{"formula": "rhombohedral Sr₂₄Ga₈GeIr₇", "sg": "R3m, No. 160", "xc": "ML-r²SCAN", "formation energy [eV/atom]": -0.38}
{"formula": "Sr2Ni16B6Ir3", "sg": "P-4m2", "xc": "ML-r²SCAN", "formation energy [eV/atom]": -0.22}
{"formula": "Cr3Co", "sg": "Fm-3m", "xc": "ML-r²SCAN", "formation energy [eV/atom]": 0.16}
{"formula": "cubic WPdRhAl", "sg": "F4̄3m, No. 216", "xc": "ML-r²SCAN", "formation energy [eV/atom]": -0.32}